compound	functional	remark	result
SnS2(0001) [P-3m1] on a SnSe(111) [Cmcm] substrate, lattice match 2	ML-r2SCAN+rVV10 with HSE06 band edges	-	valence offset (film less substrate) -2.11 eV
Fe81Y11Ta4W4 amorphous alloy (at.%)	ML-r2SCAN	a learned potential made the glass; the modulus is about 15% above a fully relaxed glass's	Young's modulus 112 GPa